Values estimated by a neural network for real and hypothetical materials

compound	space group	theory	plasma frequency [eV]
La2Co2Ni5Pt6	P2_1/m	ML-r2SCAN	3.06
Sc6Ru5Ga	Immm	ML-r2SCAN	4.31
Mg4Sb2N	I4/mmm	ML-r2SCAN	3.29
Ni3Fe2Sb(PO4)6	R3	ML-r2SCAN+U	0.60